Task: estimate the ML model of a learned potential result for amorphous Ge37Ga15As15Se33.
Answer: mass density (ρ) 4.80 g/cm3

Q: What does an ML model of a learned potential give for non-crystalline Si₀.₄₂Ta₀.₂₉Ti₀.₂₄Sr₀.₀₅O₁.₆N₀.₃₃?
A: The mass density (ρ) is 4.46 g/cm3.

Task: estimate the ML model of a learned potential result for non-crystalline Y₀.₉₂Ta₀.₀₈O₁.₃₁N₀.₁₈.
Answer: mass density (ρ) 5.16 g/cm3

Task: estimate the ML model of a learned potential result for non-crystalline Al₀.₆₃Ge₀.₃₁Ti₀.₀₆O₁.₄₇N₀.₁₅.
Answer: mass density (ρ) 3.35 g/cm3

Q: What does an ML model of a learned potential give for non-crystalline Ga₅₃Ge₂₅Se₁₉Sb₃?
A: The mass density (ρ) is 4.83 g/cm3.

Q: What does an ML model of a learned potential give for non-crystalline S₇₆As₁₃Si₁₁?
A: The mass density (ρ) is 2.14 g/cm3.

Task: estimate the ML model of a learned potential result for amorphous Si80Mg14Ta6 oxide.
Answer: mass density (ρ) 2.60 g/cm3

Q: What does an ML model of a learned potential give for non-crystalline Si₀.₇₈Al₀.₂₂O₁.₅₄N₀.₂₃?
A: The mass density (ρ) is 2.43 g/cm3.